Machine-learning estimates, not calculations

[surrogate hybrid DFT (HSE06)] β-gallium(III) oxide, defect pair of a F atom occupying an O lattice site and a Mo atom occupying a Ga lattice site: binding energy (positive if they attract) (F_O(+1) + Mo_Ga(+1) → F_O–Mo_Ga(+2)) = -0.49 eV
[surrogate hybrid DFT (HSE06)] IGZO (P2/m), defect pair of a Sc atom occupying an In lattice site and a Ta atom occupying a Zn lattice site, ordered arrangement of the alloy atoms: binding energy (positive if they attract) (Sc_In(0) + Ta_Zn(+3) → Sc_In–Ta_Zn(+3)) = 0.13 eV
[ML-hybrid DFT (HSE06)] diamond-cubic Ge (Fd-3m), Au on Ge's site next to Si on Ge's site: binding energy (positive if they attract) (Au_Ge(-2) + Si_Ge(0) → Au_Ge–Si_Ge(-2)) = -0.06 eV
[ML-estimated hybrid DFT (HSE06)] 2H-tungsten diselenide, defect pair of an As atom occupying a W lattice site and a Lu atom occupying a W lattice site: binding energy (positive if they attract) (Fermi level at the conduction band's bottom) = -0.55 eV
[estimated hybrid DFT (HSE06)] h-boron nitride, defect pair of an As atom occupying a N lattice site and an O atom occupying a N lattice site: binding energy (positive if they attract) (between neutral defects) = 0.98 eV
[ML-predicted hybrid DFT (HSE06)] α-quartz silicon dioxide (P3_221), defect pair of a Cu atom occupying a Si lattice site and a Mg atom occupying a Si lattice site: binding energy (positive if they attract) (Cu_Si(-1) + Mg_Si(0) → Cu_Si–Mg_Si(-1)) = 2.59 eV
[ML-hybrid DFT (HSE06)] cubic boron arsenide (F-43m), defect pair of a La atom occupying a B lattice site and a P atom occupying an As lattice site: binding energy (positive if they attract) (Fermi level at the conduction band's bottom) = 0.46 eV
[ML-predicted hybrid DFT (HSE06)] α-Al2O3 (R-3c), Ca on Al's site next to interstitial Co: binding energy (positive if they attract) (Ca_Al(0) + Co_i(+2) → Ca_Al–Co_i(+2)) = 1.47 eV
[estimated hybrid DFT (HSE06)] wurtzite gallium(III) nitride (P6_3mc), defect pair of a C atom occupying a Ga lattice site and Cu in an interstitial position: binding energy (positive if they attract) (between neutral defects) = 2.98 eV
[estimated hybrid DFT (HSE06)] MgO (Fm-3m), C on O's site next to Sc on Mg's site: binding energy (positive if they attract) (C_O(+6) + Sc_Mg(+1) → C_O–Sc_Mg(+7)) = -2.78 eV
[estimated hybrid DFT (HSE06)] monoclinic hafnia (P2_1/c), defect pair of a Mn atom occupying a Hf lattice site and a Se atom occupying an O lattice site: binding energy (positive if they attract) (Mn_Hf(-2) + Se_O(0) → Mn_Hf–Se_O(-2)) = 0.89 eV
[ML-predicted hybrid DFT (HSE06)] zinc-blende InP (F-43m), Hf on In's site next to interstitial Ni: binding energy (positive if they attract) (between neutral defects) = 0.09 eV
[ML-predicted hybrid DFT (HSE06)] 2H-MoS2 (P63/mmc), Ca on Mo's site next to F on S's site: binding energy (positive if they attract) (Ca_Mo(-2) + F_S(+1) → Ca_Mo–F_S(-1)) = 2.15 eV
[surrogate hybrid DFT (HSE06)] diamond cubic Si (Fd-3m), interstitial Cr next to interstitial N: binding energy (positive if they attract) (Cr_i(+1) + N_i(-1) → Cr_i–N_i(0)) = 1.89 eV
[ML-hybrid DFT (HSE06)] wurtzite aluminum nitride (P6_3mc), defect pair of an I atom occupying a N lattice site and Ni in an interstitial position: binding energy (positive if they attract) (between neutral defects) = 0.61 eV
[ML-estimated hybrid DFT (HSE06)] bixbyite yttria, defect pair of Cl in an interstitial position and F in an interstitial position: binding energy (positive if they attract) (Cl_i(-1) + F_i(-1) → Cl_i–F_i(-2)) = 0.1 eV
[ML-hybrid DFT (HSE06)] 4H-SiC (P63mc), Cd on Si's site next to S on Si's site: binding energy (positive if they attract) (Cd_Si(-2) + S_Si(+2) → Cd_Si–S_Si(0)) = 2.07 eV
[ML-predicted hybrid DFT (HSE06)] wurtzite beryllia, defect pair of a Cd atom occupying a Be lattice site and a Ta atom occupying a Be lattice site: binding energy (positive if they attract) (Cd_Be(-2) + Ta_Be(-1) → Cd_Be–Ta_Be(-3)) = 0.77 eV
[ML-estimated hybrid DFT (HSE06)] zircon (ZrSiO4), defect pair of a Be atom occupying a Zr lattice site and a Mn atom occupying a Zr lattice site: binding energy (positive if they attract) (Be_Zr(+1) + Mn_Zr(+1) → Be_Zr–Mn_Zr(+2)) = 0.26 eV
[ML-estimated hybrid DFT (HSE06)] zinc-blende cadmium telluride (F-43m), defect pair of an I atom occupying a Te lattice site and a Re atom occupying a Cd lattice site: binding energy (positive if they attract) (I_Te(+1) + Re_Cd(0) → I_Te–Re_Cd(+1)) = 0.2 eV
[estimated hybrid DFT (HSE06)] ordered Hf0.5Zr0.5O2 (Pc), defect pair of a vacancy on the Hf sublattice and N in an interstitial position, ordered arrangement of the alloy atoms: binding energy (positive if they attract) (between neutral defects) = 5.08 eV
[estimated hybrid DFT (HSE06)] copper(I) oxide (Pn-3m), defect pair of a Mn atom occupying a Cu lattice site and a Na atom occupying a Cu lattice site: binding energy (positive if they attract) (Mn_Cu(0) + Na_Cu(0) → Mn_Cu–Na_Cu(0)) = 0.15 eV
[surrogate hybrid DFT (HSE06)] wurtzite zinc(II) oxide (P6_3mc), defect pair of a Ta atom occupying a Zn lattice site and Cr in an interstitial position: binding energy (positive if they attract) (Ta_Zn(+3) + Cr_i(+2) → Ta_Zn–Cr_i(+5)) = -2.18 eV
[ML-estimated hybrid DFT (HSE06)] monoclinic zirconium dioxide, defect pair of a C atom occupying a Zr lattice site and F in an interstitial position: binding energy (positive if they attract) (C_Zr(+2) + F_i(+1) → C_Zr–F_i(+3)) = 1.06 eV